largely disordered Ca3Ni on amorphous Al2O3 by ML-r2SCAN (remark: a learned potential made the glass; this method failed a lab check) -> effective metal work function 3.15 eV
largely disordered CaMo on amorphous HfO2 with 4.5 O/nm² between them by ML-r2SCAN (remark: a learned potential made the glass) -> W$_{sep}$ (unrelaxed) 3.23 J/m^2
Hf$_{3}$Ge$_{2}$/GaAs(100) contact by ML-r2SCAN with HSE06 band edges (remark: this method failed a lab check) -> Schottky barrier height for electrons 0.62 eV
W$_{0.06}$Ge$_{0.94}$ glass (mass density 2.528 g cm⁻³) by ML-r2SCAN+rVV10 (remark: a learned potential made the glass) -> Young's modulus (Y) 103 GPa
rhombohedral Na$_{2}$SnGe$_{3}$Pb$_{10}$Br$_{30}$ (space group R$\bar{3}$, No. 148) by ML-r2SCAN+rVV10 -> hole effective mass 3.3 m0
tetragonal AuCuSn$_{3}$ (space group I4mm, No. 107) by ML-r2SCAN -> direction-averaged coefficient of linear thermal expansion (CLTE) at room temperature 17.3 ppm/K
cubic YSb(100)/tetragonal MgF$_{2}$(100) by ML-r2SCAN+rVV10 with HSE06 band edges (remark: this method failed a lab check) -> Schottky barrier height for electrons 2.24 eV
monoclinic CaY$_{3}$Zn$_{3}$Fe$_{2}$ (space group C2/c, No. 15) by ML-r2SCAN -> room-temperature resistivity 112 μΩ cm
Mn2RhSe4 (space group C2/m), neutral Mn vacancy, Mn-rich by ML-r2SCAN -> formation enthalpy 1.82 eV
cubic Zr$_{3}$Al$_{2}$SiN (space group Fd$\bar{3}$m, No. 227), (2 1 1) surface plane by ML-r2SCAN -> specific surface energy 1.74 J/m^2
tetragonal ordered Mg$_{0.125}$Cd$_{0.875}$Te$_{2}$ (space group P4/mnc, No. 128), (1 1 2) surface plane, from the bulk band edges by ML-HSE06 -> ionization potential (IP) 5.34 eV
monoclinic Sc$_{2}$Sn$_{2}$O$_{7}$ (space group C2/m, No. 12) by ML-r2SCAN -> K$_{0}$ 132 GPa
rhombohedral Mn$_{3}$In$_{2}$Te$_{3}$O$_{18}$ (space group R32, No. 155), (0001) surface plane by ML-r2SCAN -> specific surface energy 0.93 J/m^2
HfScCu (space group P4/nmm), (101) surface by ML-r2SCAN -> specific surface energy 1.81 J/m^2
amorphous Fe33Bi24Hf20Co23 by ML-r2SCAN (remark: a learned potential made the glass; the modulus is about 15% above a fully relaxed glass's) -> Young's modulus (Y) 75 GPa
orthorhombic MgAu$_{3}$O$_{6}$ (space group Pbca, No. 61) by ML-r2SCAN, quasi-harmonic to first order -> α$_{V}$/3 at room temperature (r2SCAN) 9.1 ppm/K
HgFeAs (space group Cm) by ML-r2SCAN -> formation energy 0.04 eV atom⁻¹
amorphous Sr66Si28Ti6 oxide by ML-r2SCAN (remark: a learned potential made the glass) -> formation energy -3.19 eV atom⁻¹
tetragonal Ti$_{4}$VFe$_{3}$ (space group P4/mmm, No. 123), neutral vacancy on the Fe sublattice ($\mathrm{v_{Fe}}$), under iron-rich conditions by ML-r2SCAN -> formation enthalpy 1.72 eV
TaMoN/3C-SiC(110) contact by ML-r2SCAN with HSE06 band edges (remark: this method failed a lab check) -> Schottky barrier height for electrons 0.48 eV
NiTe$_{2}$–1L-TiS$_{3}$ interface by ML-r2SCAN+rVV10 -> W$_{ad}$ (unrelaxed) 0.34 J/m^2
SiMgTiO$_{x}$N$_{y}$ glass (Si:Mg:Ti = 89:8:3, O:N = 79:21) by an ML model of a learned potential -> mass per unit volume 2.48 g/cm^3
SiAlBaO$_{x}$N$_{y}$ glass (Si:Al:Ba = 65:23:12, O:N = 41:59) by ML-r2SCAN+rVV10 (remark: a learned potential made the glass) -> formation energy -1.92 eV atom⁻¹
PCl3 (space group Cmcm), (010) surface by ML-r2SCAN+rVV10 -> specific surface energy 0.10 J/m^2